Surrogate-model predictions

{"compound": "low quartz (silicon dioxide)", "system": "Lu–F defect pair (Lu_{Si}–F_{i})", "method": "estimated DFT-HSE06", "remark": "shallow levels aren't counted", "transition level above valence band (0/-1) [eV]": 2.26}
{"compound": "monoclinic zirconium dioxide", "system": "P–Te defect pair (PO–TeO)", "method": "ML-DFT-HSE06", "remark": "shallow levels aren't counted", "transition level above valence band (+8/+7) [eV]": 0.24}
{"compound": "aluminum nitride", "system": "Hf–N defect pair (HfAl–NAl)", "method": "estimated DFT-HSE06", "remark": "shallow levels aren't counted", "transition level above valence band (0/-1) [eV]": 3.18}
{"compound": "beta-gallium(III) oxide", "system": "Cl–Li defect pair (ClO–LiGa)", "method": "ML-estimated DFT-HSE06", "remark": "shallow levels aren't counted", "transition level above valence band (0/-1) [eV]": 1.33}